Estimates from a network trained on simulations for materials that may not exist (not calculations):

1. amorphous La69Si31 oxynitride with 24% N: ML-DFT-r2SCAN (remark: a learned potential made the glass) formation energy E_f -2.9 eV atom⁻¹
2. amorphous Ge13Se87: ML-r²SCAN+D3 (remark: a learned potential made the glass) formation energy E_f 0.0 eV atom⁻¹
3. amorphous Si40Ge22Ga38: ML-r²SCAN+D3 (remark: a learned potential made the glass) formation energy E_f -0.4 eV atom⁻¹
4. amorphous Ga8Ge15Si11Se66: ML-r²SCAN+D3 (remark: a learned potential made the glass) formation energy E_f -0.3 eV atom⁻¹